Surrogate-model predictions

estimated r²SCAN predicts that C-vacancy-assisted migration of C-site Bi in 4H-SiC (+2 charge state) has a migration barrier of 6.41 eV.
estimated HSE06 gives Zr on Hf's site next to interstitial K in monoclinic HfO2 [P21/c] a binding energy (positive if they attract) (Zr_Hf(0) + K_i(+1) → Zr_Hf–K_i(+1)) of 0.05 eV.